Machine-learning estimates for real and hypothetical materials (not simulated directly)

With ML-r2SCAN+rVV10, we obtain for copper(111) on β-gallia-structured gallium oxide (010) (remark: this method failed a lab check) an interfacial cleavage energy of 1.7 J/m^2.
With ML-r2SCAN+rVV10, we obtain for bismuth(0001) on Ta-ended ditantalum boride (001) (remark: this method failed a lab check) an interfacial cleavage energy of 2.0 J/m^2.
With ML-r2SCAN+rVV10, we obtain for Ni(111) on SnO2(101) (rutile structure) (remark: this method failed a lab check) an interfacial cleavage energy of 2.2 J/m^2.
Calculations on aluminum(001) on aluminum fluoride (10$\bar{1}$0) with ML-r2SCAN+rVV10 (remark: this method failed a lab check) yield an interfacial cleavage energy of 0.2 J/m^2.
Calculations on copper(111) on tetragonal zirconia-structured zirconia(001) with ML-r2SCAN+rVV10 (remark: this method failed a lab check) yield an interfacial cleavage energy of 0.9 J/m^2.
With ML-r2SCAN+rVV10, we obtain for tin(100) on TaN-ended ditantalum nitride (11$\bar{2}$1) (remark: this method failed a lab check) an interfacial cleavage energy of 2.4 J/m^2.
Calculations on indium(101) on Al-ended Ti$_{2}$AlC(0001) with ML-r2SCAN+rVV10 (remark: this method failed a lab check) yield an interfacial cleavage energy of 1.5 J/m^2.